Machine-learning estimates, not calculations

CdTe in F-43m, interstitial hafnium diffusion, zinc-blende, charge +2 by ML-predicted r2SCAN => migration barrier 1.18 eV
ZrO2 in P42/nmc, vacancy-assisted Sc on Zr sites (with V_Zr) carrying total charge -5, tetragonal by estimated r2SCAN => hopping barrier for long-range diffusion 2.96 eV
GeO2 in P42/mnm, migration of interstitial B, rutile, charge -1 by surrogate HSE06 => hopping barrier for long-range diffusion 1.88 eV
ZnS, N(S) diffusing via V(S), q = -1, zinc-blende by estimated r2SCAN => energy barrier for diffusion (excluding formation) 2.63 eV
Si, Sr on Si moving with a neighbouring V_Si carrying total charge -4, diamond-cubic by surrogate HSE06 => diffusion barrier 2.68 eV
GaSb in F-43m, +1 state of the Si_Ga–V_Ga complex, zinc-blende by ML-HSE06 => rate-limiting migration barrier 1.99 eV
Y3Al5O12, Ta(i)^+3, garnet by estimated r2SCAN => migration barrier 1.41 eV
WSe2 in P63/mmc, Ga atom at an interstitial site in the +1 charge state, bulk 2H by estimated r2SCAN => diffusion barrier 1.39 eV
AlAs in F-43m, Lu migration by the interstitial mechanism, zinc-blende, charge +3 by ML-HSE06 => migration barrier 1.69 eV
GaN in P63mc, F_N-V_N pair in charge state +1, wurtzite by estimated HSE06 => activation energy for migration 3.91 eV
InP in F-43m, I migration by the vacancy mechanism, zinc-blende, on P's site, paired with a vacancy of P, charge +3 by ML-HSE06 => energy barrier for diffusion (excluding formation) 2.51 eV
SiC in F-43m, As migration by the vacancy mechanism, 3C, on C's site, paired with a vacancy of C, charge +1 by estimated r2SCAN => migration enthalpy 5.62 eV
SiGe, Cd interstitial, q = +2, ordered zinc-blende by ML-predicted r2SCAN => migration barrier 0.59 eV
BN in F-43m, Ba_B bound to a nearest-neighbour B vacancy in charge state -4, zinc-blende by ML-estimated HSE06 => migration barrier 3.88 eV
diamond, mobile interstitial Sr carrying total charge +2 by surrogate r2SCAN => migration enthalpy 2.66 eV
HfSiO4 in I41/amd, vacancy-mediated N_O (V_O partner) with charge +3, zircon-type by surrogate HSE06 => migration barrier 2.32 eV